Estimated by a model fitted to DFT

TiO₂(101) (rutile type)–Fe(110) interface / ML-r2SCAN+rVV10 (remark: this method failed a lab check: a work of adhesion's change between two substrates) / separation work 1.97 J m⁻²
rhombohedral CdCl₂(0001)/antifluorite Mg₂Si(111) interface / ML-r2SCAN+rVV10 / ideal work of separation (W_sep) 0.28 J m⁻²
bcc Ta(111)/hexagonal Re(101̄0) interface / ML-r2SCAN+rVV10 / ideal work of separation (W_sep) 5.22 J m⁻²
orthorhombic BaPdS₂(010)/orthorhombic GeS(100) interface / ML-r2SCAN+rVV10 / ideal work of separation (W_sep) 0.46 J m⁻²
P-3m1 TiSe2(0001) on P4/mmm MnIr(110) / ML-r2SCAN+rVV10 / ideal work of separation (W_sep) 1.69 J m⁻²
B2 HoRh(110)/cubic GaP(110) interface / ML-r2SCAN+rVV10 (remark: this method failed a lab check: work of separation) / ideal work of separation (W_sep) 2.2 J m⁻²
Pbcn W2C(010) on P-3m1 AgScSe2(10-12) / ML-r2SCAN+rVV10 (remark: this method failed a lab check: work of separation) / ideal work of separation (W_sep) 2.27 J m⁻²
orthorhombic NiGe(001)/tetragonal ZrSiS(001) interface / ML-r2SCAN+rVV10 / ideal work of separation (W_sep) 0.94 J m⁻²
cubic BP(110)/orthorhombic BaSiN₂(010) interface / ML-r2SCAN+rVV10 / ideal work of separation (W_sep) 0.68 J m⁻²
rhombohedral Y₂C(0001)/hexagonal MnBi(101̄0) interface / ML-r2SCAN+rVV10 / ideal work of separation (W_sep) 1.85 J m⁻²
hexagonal NdGa₂(101̄1)/cubic Ge(100) interface / ML-r2SCAN+rVV10 (remark: this method failed a lab check: work of separation) / ideal work of separation (W_sep) 1.98 J m⁻²
cubic ZrB₁₂(110)/pyrochlore Ca₂Nb₂O₇(110) interface / ML-r2SCAN+rVV10 (remark: this method failed a lab check: work of separation) / ideal work of separation (W_sep) 1.46 J m⁻²
Imm2 Cu2GeTe3(121) on Fm-3m PbS(110) / ML-r2SCAN+rVV10 (remark: this method failed a lab check: work of separation) / ideal work of separation (W_sep) 0.44 J m⁻²
cubic HoTl(110)/cubic PdCu₃(110) interface / ML-r2SCAN+rVV10 / ideal work of separation (W_sep) 3.35 J m⁻²
α-Ga(001)/cubic Co₂MnSi(111) interface / ML-r2SCAN+rVV10 / ideal work of separation (W_sep) 3.59 J m⁻²
tetragonal Nb₄N₅(001)/orthorhombic Pt₂Ge₃(201) interface / ML-r2SCAN+rVV10 / ideal work of separation (W_sep) 1.5 J m⁻²
rock salt-structured HfC(110)–K(110) interface / ML-r2SCAN+rVV10 (remark: this method has passed no lab check, and failed one on pairs that react) / separation work 1.17 J m⁻²
cubic RhSi(110)/half-Heusler YPtSb(110) interface / ML-r2SCAN+rVV10 (remark: this method failed a lab check: work of separation) / ideal work of separation (W_sep) 2.48 J m⁻²
cubic Na₂Se(111)/cubic ZnGa₂O₄(100) interface / ML-r2SCAN+rVV10 / ideal work of separation (W_sep) 0.93 J m⁻²
orthorhombic HfSi₂(021)/tetragonal HfO₂(100) interface / ML-r2SCAN+rVV10 (remark: this method failed a lab check: work of separation) / ideal work of separation (W_sep) 1.1 J m⁻²
antiperovskite Ti₃AlN(110)/tetragonal ThOSe(001) interface / ML-r2SCAN+rVV10 (remark: this method failed a lab check: work of separation) / ideal work of separation (W_sep) 1.81 J m⁻²
cubic ScAl₃(110)/tetragonal HfO₂(100) interface / ML-r2SCAN+rVV10 (remark: this method failed a lab check: work of separation) / ideal work of separation (W_sep) 1.6 J m⁻²
tetragonal MoSi₂(001)/orthorhombic CaTi₂O₄(021) interface / ML-r2SCAN+rVV10 / ideal work of separation (W_sep) 3.06 J m⁻²
hexagonal Nb₂GaC(0001)/cubic ScN(100) interface / ML-r2SCAN+rVV10 (remark: this method failed a lab check: work of separation) / ideal work of separation (W_sep) 2.38 J m⁻²
hexagonal NbAu₂(101̄1)/monoclinic Nb₆C₅(111̄) interface / ML-r2SCAN+rVV10 / ideal work of separation (W_sep) 3.22 J m⁻²
Mo-terminated A15-structured Mo₃Si(001)–V(110) interface / ML-r2SCAN+rVV10 (remark: this method has passed no lab check, and failed one on pairs that react) / separation work 5.16 J m⁻²
hexagonal Mo₂GaC(0001)/hexagonal LaZn₅(101̄0) interface / ML-r2SCAN+rVV10 / ideal work of separation (W_sep) 3.69 J m⁻²
Pm-3m RuAl(111) on P4/mmm CoPt(101) / ML-r2SCAN+rVV10 / ideal work of separation (W_sep) 3.83 J m⁻²
cubic YIr₂(110)/fcc Pt(110) interface / ML-r2SCAN+rVV10 / ideal work of separation (W_sep) 4.44 J m⁻²
tetragonal BiOCl(001)/orthorhombic PtF₄(100) interface / ML-r2SCAN+rVV10 / ideal work of separation (W_sep) 0.64 J m⁻²
δ-ZnCl₂(010)/cubic CdSe(100) interface / ML-r2SCAN+rVV10 / ideal work of separation (W_sep) 0.78 J m⁻²
Si₃N₄(0001) (β-silicon nitride type)–Pb(001) interface / ML-r2SCAN+rVV10 (remark: this method failed its lab check) / separation work 0.73 J m⁻²